the interface between Pd(111) and CrB-structured TaB(111) was studied in ML-r²SCAN+rVV10 (remark: this method failed a lab check), where its reversible work per unit area to separate the interface into two free surfaces equals 4.68 J/m². amorphous Ge32Sb19Se32Te17 was studied in ML-r2SCAN (remark: a learned potential made the glass), where its ε(0) equals 27.8.